Estimated by a model fitted to DFT

Q: What does ML-predicted HSE06 give for Zn at a site normally held by Ga next to the Cl_i defect in β-Ga2O3 (remark: shallow levels aren't counted)?
A: The position of the 0/-1 level above the VBM is 3.28 eV.